Surrogate-model predictions for known or invented materials

[ML-DFT-r2SCAN] AuCuCdSiS4 (I-4): high-frequency dielectric constant ε∞ = 7.40
[ML-DFT-r2SCAN] SrBi2Ga4O10 (P2_1/c): high-frequency dielectric constant ε∞ = 3.73
[ML-DFT-r2SCAN] AgSbO3 (Pmma): ε∞ (r2SCAN) = 4.67
[ML-DFT-HSE06] Sr3CaY8Ti3PdO24 (P2_1/c): high-frequency dielectric constant ε∞ = 4.32
[ML-HSE06, on the structure from r²SCAN+rVV10] CaGeTe2 (R-3m): high-frequency dielectric constant (HSE06) = 11.6
[ML-DFT-r2SCAN] Pa2TiPt4Sb4 (I-42m): high-frequency dielectric constant ε∞ = 22.6
[ML-r²SCAN and r²SCAN+rVV10] NaTaBr6 (R-3): high-frequency dielectric constant ε∞ = 4.54
[ML-DFT-r2SCAN] CsAg3Ge4Si3S12 (P-43n): ε∞ (r2SCAN) = 5.66